Rough figures, taken from calculations and perturbed at random

Calculations on aluminum on the zirconium site next to lanthanum on the hafnium site in HfZrO4 (Pc) (an ordered alloy) with approximate HSE06 (remark: the host may rearrange around Al_Zr–La_Hf(+1); the host may rearrange around La_Hf(+1)) yield a binding energy of the complex formed via Al_Zr(0) + La_Hf(+1) → Al_Zr–La_Hf(+1) of 1.51 eV. Calculations on Ag in interstitial configuration in charge state +1 in bulk 2H-MoS2 with approximate r2SCAN yield a migration enthalpy (within the (0 0 1) plane) of 0.42 eV. Calculations on Ga in place of one Si atom beside Al replacing a Si atom in α-quartz SiO2 with approximate HSE06 (remark: the host may rearrange around Al_Si–Ga_Si(+1)) yield a location of ε(+1/0) above the valence band edge of 0.28 eV. Calculations on Sn_Zr + V_Zr complex, q = -4 in monoclinic ZrO2 with approximate r2SCAN yield a migration barrier (along [0 0 1]) of 2.55 eV. With approximate r2SCAN, we obtain for Ta atom at an interstitial site carrying total charge +2 in litharge-type SnO (unpaired electrons: 1) (remark: r2SCAN's barrier changed by +0.33 eV from the smaller supercell to the larger, so it may not be converged in the cell's size; In r2SCAN a form with the displaced host atom further from the guest, or the host further rearranged, lies up to 0.5 eV below the lowest compact form) an energy barrier for diffusion (excluding formation) (within the (0 0 1) plane) of 1.62 eV. Calculations on an extra H atom between lattice sites in the first coordination shell of Ge at a site normally held by Ga in wurtzite GaN with approximate HSE06 yield a binding energy when E_F lies at mid-gap of -0.2 eV. Calculations on a single O vacancy directly beside C on the O sublattice in ferroelectric orthorhombic HfO2 with approximate HSE06 yield a binding energy for all-neutral constituents of 2.85 eV. With approximate HSE06, we obtain for beryllium replacing a silicon atom paired with substitutional gallium on the silicon sublattice in 4H-SiC (P63mc) (remark: Be_Si–Ga_Si(+1) may not be converged; at or just beyond a band edge in HSE06) a location of ε(+1/0) above the valence band edge of -0.35 eV. With approximate HSE06, we obtain for the H_i defect paired with Sn substituting for Zn at nearest-neighbour distance in wurtzite ZnO (remark: Sn_Zn–H_i(+3) is lower with its parts further apart) a binding energy (Fermi level at mid-gap) of -1.47 eV. With approximate HSE06, we obtain for the Mg_Si-Si_N pair in beta-Si3N4 a thermodynamic -1/-2 level above the valence band of 4.34 eV. Calculations on the Al_Ga-V_Zn complex in InGaZnO4 (P2/m) (an ordered alloy) with approximate HSE06 (remark: Al_Ga–v_Zn can rearrange into a lower defect) yield a binding energy at E_F = the conduction band's bottom of -0.14 eV. With approximate r2SCAN, we obtain for mobile interstitial Zr, q = +2 in GaAs (F-43m) (zinc-blende, unpaired electrons: 2) (remark: The search reached its limit of time before it had tried every likely hop, so a lower path is likelier than usual; If the spin changes on the way, to 0 unpaired electrons, the barrier in r2SCAN could be as low as 1.20 eV; If the spin changes on the way, to 0 unpaired electrons, the barrier in HSE06 could be as low as 1.32 eV) a migration enthalpy (in all three dimensions) of 1.69 eV. With approximate HSE06, we obtain for lithium at an aluminum site next to interstitial hydrogen in wurtzite AlN a depth of the -1/-3 level below the CBM of 0.56 eV. With approximate r2SCAN, we obtain for Ru atom at an interstitial site [+2] in Y2O3 (Ia-3) (bixbyite) (remark: At the highest saddle the closed shell isn't the lowest electronic state; If the spin changes on the way, to 2 unpaired electrons, the barrier in r2SCAN could be as low as 3.00 eV; If the spin changes on the way, to 2 unpaired electrons, the barrier in HSE06 could be as low as 3.08 eV; If the spin changes on the way, to 4 unpaired electrons, the barrier in r2SCAN in the smaller cell could be as low as 3.35 eV) a rate-limiting migration barrier (in all three dimensions) of 3.09 eV. Calculations on a nearest-neighbor pair of a Zn_Sn substitution and substitutional Zn on the Sn sublattice in rutile SnO2 with approximate HSE06 (remark: the host may rearrange around Zn_Sn–Zn_Sn(-2)) yield a complex binding energy, Zn_Sn(-1) + Zn_Sn(-1) → Zn_Sn–Zn_Sn(-2) of 1.24 eV. Calculations on Cl on the S site paired with a Zn vacancy in zinc-blende ZnS with approximate HSE06 (remark: the host may rearrange around Cl_S–v_Zn(+1)) yield a depth of the +1/-1 level below the CBM of 2.8 eV.